Machine-learning estimates, not calculations

With surrogate r2SCAN, we obtain for diffusing Mo interstitials in the +2 charge state in zinc-blende InP a migration enthalpy of 1.16 eV.
Calculations on Sb in interstitial configuration carrying total charge -1 in garnet Y3Al5O12 with ML-estimated HSE06 yield a long-range migration barrier of 0.7 eV.
With ML-HSE06, we obtain for Be on In's site next to interstitial H in bixbyite In2O3 (Ia-3) a binding energy (positive if they attract) (Be_In(0) + H_i(+1) → Be_In–H_i(+1)) of 0.65 eV.
With ML-estimated HSE06, we obtain for the Ag-on-Hf substitution and Ti substituting for Hf side by side in hafnon, HfSiO4 a binding energy associated with Ag_Hf(+1) + Ti_Hf(0) → Ag_Hf–Ti_Hf(+1) of 0.15 eV.
With estimated HSE06, we obtain for a carbon interstitial beside substitutional sulfur on the nitrogen sublattice in wurtzite AlN (remark: shallow levels aren't counted) a (0/-1) level measured from the valence band maximum of 3.19 eV.
Calculations on a complex of a zirconium atom occupying a hafnium site and a hydrogen interstitial in polar orthorhombic HfO2 with surrogate HSE06 yield a binding energy (positive if they attract) (Zr_Hf(0) + H_i(-1) → Zr_Hf–H_i(-1)) of 0.11 eV.
With estimated HSE06, we obtain for Na occupying one B site and one Ti atom in place of a host B atom on neighbouring sites in BN (F-43m) (remark: shallow levels aren't counted) a transition level above valence band (+1/0) of 1.02 eV.
Calculations on the Sc_Zr-Co_i pair in m-ZrO2 with ML-HSE06 yield a fixed-charge binding energy for Sc_Zr(-1) + Co_i(0) → Sc_Zr–Co_i(-1) of 0.26 eV.
Calculations on the nearest-neighbour pair of one Fe atom in place of a host Si atom and substitutional Mg on the Si site in β-Si3N4 with ML-estimated HSE06 (remark: shallow levels aren't counted) yield a ε(-1/-2) referenced to the valence band edge of 1.59 eV.
With estimated HSE06, we obtain for the nearest-neighbour pair of the Cr_i defect and the Y_Al substitutional defect in theta-Al2O3 (C2/m) a binding energy (positive if they attract) (Y_Al(0) + Cr_i(+1) → Y_Al–Cr_i(+1)) of 0.2 eV.
With ML-predicted HSE06, we obtain for the Ga vacancy with Sr on the Ga sublattice as its nearest neighbour in β-Ga2O3 (remark: shallow levels aren't counted) a ε(-1/-2) referenced to the valence band edge of 2.21 eV.
Calculations on the Ge_Zn-P_O pair in wurtzite ZnO (P63mc) with ML-HSE06 yield a binding energy (positive if they attract) (Ge_Zn(+2) + P_O(0) → Ge_Zn–P_O(+2)) of 0.7 eV.
With surrogate r2SCAN, we obtain for vacancy-mediated As diffusion in C (Fd-3m) (diamond-cubic, on C's site, paired with a vacancy of C, charge -1) a migration barrier of 8.26 eV.
Calculations on one Sn atom in place of a host C atom next to an extra Fe atom between lattice sites in 3C-SiC with ML-predicted HSE06 (remark: shallow levels aren't counted) yield a +2/+1 ionization level above the VBM of 0.79 eV.
Calculations on sodium at a silicon site beside arsenic on the oxygen site in sinoite (Si2N2O) with ML-HSE06 yield a binding energy of the complex formed via As_O(-1) + Na_Si(-3) → As_O–Na_Si(-4) of -1.27 eV.
Calculations on vacancy-assisted Ti on Y sites (with V_Y) with charge -4 in bixbyite Y2O3 with estimated r2SCAN yield a migration barrier of 2.56 eV.
Calculations on Zn on Si's site next to interstitial Na in α-quartz SiO2 with ML-predicted HSE06 yield a complex binding energy with E_F at mid-gap of 2.64 eV.
Calculations on Hf on Si's site next to interstitial Ni in silicon with ML-estimated HSE06 yield a binding energy evaluated at the conduction band's bottom of 0.14 eV.
Calculations on a complex of a Cd atom occupying a Hf site and Li in place of one Hf atom in HfZrO4 (Pc) (an ordered alloy) with estimated HSE06 yield a binding energy (positive if they attract) (Cd_Hf(0) + Li_Hf(+1) → Cd_Hf–Li_Hf(+1)) of 1.22 eV.
With ML-HSE06, we obtain for interstitial Sn with charge 0 in GaSb (F-43m) (zinc-blende) an energy barrier for diffusion (excluding formation) of 0.82 eV.
With ML-estimated HSE06, we obtain for the Li_i defect and Te at a site normally held by Ge side by side in germanium (remark: shallow levels aren't counted) a E_C − ε(+3/+1) of 0.31 eV.
With ML-estimated HSE06, we obtain for the S vacancy in the first coordination shell of one Te atom in place of a host S atom in zinc-blende ZnS (F-43m) a binding energy of the -1 complex of 0.55 eV.
Calculations on a complex of a Cl_O substitution and a Mn_i interstitial in C-type Sc2O3 with ML-HSE06 yield a complex binding energy for total charge +2 of -0.1 eV.
With estimated HSE06, we obtain for substitutional Ni on the Al site in the first coordination shell of the Ba-on-Al substitution in rhombohedral LaAlO3 (remark: shallow levels aren't counted) a +2/+1 thermodynamic level (from VBM) of 0.78 eV.
Calculations on the Ge_Ga-Li_Zn pair in InGaZnO4 (P2/m) (an ordered alloy) with ML-predicted HSE06 (remark: shallow levels aren't counted) yield a E(+1/0) − E_VBM of 0.22 eV.
Calculations on Lu on Ga moving with a neighbouring V_Ga with charge -3 in GaP (F-43m) (zinc-blende) with ML-estimated r2SCAN yield a migration energy of 2.24 eV.
With ML-predicted HSE06, we obtain for an extra, interstitial carbon atom next to a lithium interstitial in zinc-blende SiGe (an ordered alloy) (remark: shallow levels aren't counted) a transition level for +1/0 relative to the VBM of 0.5 eV.
With estimated HSE06, we obtain for the Y-on-Ga substitution immediately neighbouring substitutional Be on the Ga site in hexagonal GaN a binding energy (positive if they attract) (Be_Ga(-1) + Y_Ga(0) → Be_Ga–Y_Ga(-1)) of 0.2 eV.